1. Ge₅Sb₉Te₆₈Se₁₈ glass: ML-r2SCAN with HSE06's shift (remark: a learned potential made the glass; this method failed a lab check) predicted optical gap E_opt from Tauc extrapolation 0.61 eV
2. 72.3SiO₂·9B₂O₃·14.7BaO·4Ta₂O₅ glass: ML-r2SCAN with HSE06's shift (remark: a learned potential made the glass; this method failed a lab check) predicted optical gap E_opt from Tauc extrapolation 5.81 eV